Compound & Space group & System & Method & E_f (close antisite pair) [eV] \\
\hline
MnGa3 & P42/mnm, #136 & Ga_Mn + Mn_Ga antisite pair, charge: 0 & ML-DFT (r2SCAN) & 2.05 \\
Mn2SiAl3 & P4/mmm & Si and Mn on each other's sites, charge: 0 & ML-DFT (r2SCAN) & 1.21 \\
H19C30BrN18 & P21/c, #14 & H_C + C_H antisite pair, charge: 0 & ML-r2SCAN+rVV10 & 0.43 \\
Nb5Mo3 & P4/mmm, #123 & Mo_Nb + Nb_Mo antisite pair, charge: 0 & ML-DFT (r2SCAN) & -0.08 \\
BGaSb2 & R3m, #160 & Ga_B + B_Ga antisite pair, charge: 0 & ML-r2SCAN+rVV10 & 0.14 \\
Tb2SbN & P4/nmm, #129 & Sb_Tb + Tb_Sb antisite pair, charge: 0 & ML-DFT (r2SCAN) & 7.35 \\
Sr2FeF7 & P21/c, #14 & Fe_Sr + Sr_Fe antisite pair, charge: 0 & ML-DFT (r2SCAN) & 3.20 \\
Ag2AuZnGa & P21/m, #11 & Zn_Ga + Ga_Zn antisite pair, charge: 0 & ML-DFT (r2SCAN) & -0.03 \\
Zr4V4Ge3Si & Cmc21 & Si and Ge on each other's sites, charge: 0 & ML-DFT (r2SCAN) & 0.19 \\
ScTa5C6 & C2/m, #12 & C_Sc + Sc_C antisite pair, charge: 0 & ML-DFT (r2SCAN) & 13.07 \\
Y7ZrTiN7 & C2/m, #12 & Y_Ti + Ti_Y antisite pair, charge: 0 & ML-DFT (r2SCAN) & 0.02 \\
La5Rh2O12 & C2/m, #12 & La_Rh + Rh_La antisite pair, charge: 0 & ML-DFT (r2SCAN) & 2.89 \\